Values estimated by a neural network:

When amorphous Si51K29Na20 oxide is calculated with ML-r2SCAN with HSE06's shift (remark: a learned potential made the glass; this method failed a lab check), the predicted Tauc gap is 5.34 eV.